Estimates, from a fitted model

# ML-estimated φ [eV]
CuCrBaF: 2.74